Values estimated by a neural network for real and hypothetical materials (not calculations)

Within ML-HSE06 + spin-orbit coupling, the Zn0.4375Cd0.5625S–GaAs heterointerface (substrate: InP(001)) is found to have an estimated second layer's gap of 0.73 eV. Within ML-DFT-HSE06, monoclinic Cs3Si7Au3Se19 in No. 15 is found to have an estimated least direct gap of 2.18 eV. triclinic Zr8GaGe3Ir3C in No. 2 was studied in ML-DFT-r2SCAN, where its reflectance (650 nm) equals 50.4 %. hexagonal Ba6Li8BiP8 in No. 181 was studied in ML-r2SCAN+rVV10, where its reflectance (550 nm) equals 28.4 %. Sc8ZnCo5AgRh2 in I4/mmm was studied in ML-DFT-r2SCAN, where its mean interband ε2 from 800 to 2500 nm equals 27.8. orthorhombic NbRuPtCu in No. 47 was studied in ML-DFT-r2SCAN, where its rms Fermi velocity equals 5.51 ×10⁵ m/s. Within ML-r2SCAN+rVV10, monoclinic Y6Ge2SbSe3 in No. 12 is found to have a daylight through a 10 nm film of 43.2 %. hexagonal Y3NiAl3Sb2 in No. 189 was studied in ML-DFT-r2SCAN, where its interband ε2 (0.5 eV) equals 18.3. Within ML-DFT-HSE06, the cubic Sr3V2CrF18 (111) surface in No. 216 (from the bulk band edges) is found to have an electron affinity of 5.37 eV. Within ML-r2SCAN, against HSE06's band edges, Cl_i in monoclinic BeGa2SiN4 in No. 7 is found to have a defect's deepest level, from the nearer band edge of 1.82 eV. Within ML-DFT-r2SCAN, Ca2NiAuN in P4/mmm (remark: probably metallic, and in good metals electrons carry most of the heat) is found to have a minimum lattice thermal conductivity of 0.808 W/(m K). Within ML-r2SCAN+rVV10 shifted to the HSE06 gap, Sr3SnSe2S2 in Cm is found to have a refractive index at 589 nm of 3.02. tetragonal Zn3Fe2CuPtRh in No. 99 was studied in ML-DFT-r2SCAN, where its resistivity times mean free path equals 13.4 ×10⁻¹⁶ Ω m². Within ML-DFT-r2SCAN, trigonal ZrZn7Pd24 in No. 164 is found to have a mean interband ε2 from 800 to 2500 nm of 44.4. Within ML-r2SCAN+rVV10, monoclinic Pb8Zn7IrTe16 in No. 8 is found to have a volume of 31.8 Å³/atom. Within ML-r2SCAN shifted to the HSE06 gap, Ca(BiF4)2 in C2/m is found to have a Abbe number of 43.0. Within ML-DFT-r2SCAN, BaNi2AsP in R3 is found to have a reflectance (650 nm) of 46.0 %. an AgScSe2(10-12) [P-3m1]/YPO4(100) [I4_1/amd] stack was studied in ML-r2SCAN+rVV10, where its interface dipole equals 0.55 eV. orthorhombic Ni3Sn2Sb in No. 63 was studied in ML-DFT-r2SCAN, where its bulk over shear modulus equals 2.22. Within ML-r2SCAN+rVV10, glassy Hf0.45Ga0.28Zr0.27O1.86 (remark: a learned potential made the glass) is found to have a mean bond length of 2.069 Å. Within ML-DFT-r2SCAN, tetragonal Sr2Zn7In in No. 115 is found to have a cohesive energy of 1.87 eV/atom. Within ML-DFT-r2SCAN, trigonal CaLu3Al9Cr3Co2 in No. 156 is found to have a largest atomic moment of 3.26 μB. Ca3C3Se in Cmmm was studied in ML-DFT-r2SCAN, where its electron mass (along c) equals 0.62 m_e. Within ML-DFT-r2SCAN, BaAl2Ga2Fe in I4/mmm is found to have a largest atomic moment of 2.25 μB.